Machine-learning estimates, not calculations

1. 4H-SiC, nearest-neighbour configuration of a single Se atom replacing Si and Ti occupying one Si site: ML-HSE06 energy gain upon Se_Si(0) + Ti_Si(0) → Se_Si–Ti_Si(0) 0.37 eV
2. polar orthorhombic HfO2, interstitially diffusing Bi with charge -1: ML-estimated r2SCAN kinetic barrier to long-range diffusion 1.07 eV
3. wurtzite AlN, Lu on the Al site next to a Ni_Al substitution: surrogate HSE06 (remark: shallow levels aren't counted) transition level above valence band (-1/-2) 4.91 eV
4. θ-Al2O3 (space group C2/m), substitutional Na on the Al site as a nearest neighbour of Na at a site normally held by Al: surrogate HSE06 charge-neutral pair binding energy 1.76 eV
5. cubic BAs (space group F-43m), complex of carbon replacing a boron atom and interstitial chlorine: surrogate HSE06 binding energy of the +1 complex 0.68 eV
6. silicon, Ag_Si-C_i complex: ML-predicted HSE06 (remark: shallow levels aren't counted) depth of the +1/0 level below the CBM 0.87 eV
7. Hf0.5Zr0.5O2 in hafnia's polar orthorhombic form, with Hf and Zr in alternate (001) planes, Cd_Hf substitutional defect adjacent to the Zn-on-Zr substitution: ML-estimated HSE06 pair binding energy at total charge -2 0.67 eV
8. diamond, Be on C's site next to interstitial Na: surrogate HSE06 binding energy of the pair in charge state -1 3.11 eV
9. bixbyite In2O3 (space group Ia-3), substitutional Li on the In sublattice next to a Li_i interstitial: surrogate HSE06 (remark: shallow levels aren't counted) 0/-1 level relative to the VBM 0.75 eV
10. MgO (space group Fm-3m), substitutional Mn on the Mg sublattice diffusing with a Mg vacancy, q = +1, rock-salt: ML-estimated r2SCAN migration barrier 3.07 eV
11. h-BN (space group P63/mmc), 1NN complex of a single Al atom replacing B with the P_B substitutional defect: surrogate HSE06 charge-neutral pair binding energy 0.7 eV
12. zinc-blende Si0.5Ge0.5, pair made of substitutional vanadium on the Si site and substitutional vanadium on the Ge site, ordered alloy phase: ML-estimated DFT-HSE06 pair binding energy (EF = Ev + Eg/2, energy cost of separating the pair) 0.7 eV
13. α-quartz SiO2 (space group P3221), vacancy of O next to interstitial H: ML-HSE06 (remark: shallow levels aren't counted) transition level above valence band (0/-1) 5.58 eV
14. zinc-blende CdTe, first-neighbour pair formed by the La_Cd substitutional defect and P substituting for Te: ML-predicted HSE06 binding energy with pair and constituents neutral 2.12 eV
15. wurtzite BeO, Mo on Be's site next to Ta on Be's site: ML-HSE06 complex binding energy with E_F at the valence band's top -3.38 eV
16. ZB GaAs, Be on Ga's site next to interstitial Mn: ML-predicted HSE06 energy lowering upon pairing, Be_Ga(-1) + Mn_i(0) → Be_Ga–Mn_i(-1) 0.22 eV
17. WSe2, Br(i)(-1), bulk 2H: ML-predicted HSE06 migration energy 1.13 eV
18. monoclinic gallium(III) oxide, vanadium interstitial next to Ga-site C: estimated HSE06 hybrid DFT association energy (Fermi level at the host's own trapped hole's level, positive means attraction) 0.27 eV
19. W (space group Im-3m), vacancy-mediated N diffusion, bcc, on W's site, paired with a vacancy of W: estimated r2SCAN diffusion barrier 1.81 eV
20. C-type Sc2O3, Cl at an interstitial site adjacent to a vacancy left by a missing O atom: ML-predicted HSE06 binding energy (positive if they attract) (v_O(+2) + Cl_i(+1) → v_O–Cl_i(+3)) 0.3 eV
21. rutile SnO2, Ga_O-Te_O pair: surrogate HSE06 binding energy of the -1 complex 0.93 eV
22. wurtzite ZnO, nearest-neighbour configuration of the Li_i defect and the Mo-on-Zn substitution: surrogate HSE06 binding energy associated with Mo_Zn(+3) + Li_i(+1) → Mo_Zn–Li_i(+4) -1.44 eV
23. germanium, complex of sulfur on the germanium site and a lithium atom at an interstitial site: ML-predicted HSE06 complex binding energy, S_Ge(0) + Li_i(+1) + 2 e⁻ → S_Ge–Li_i(-1) 0.65 eV
24. monoclinic ZrO2, complex of a Be_Zr substitution and yttrium replacing a zirconium atom: ML-predicted HSE06 complex binding energy for total charge 0 1.17 eV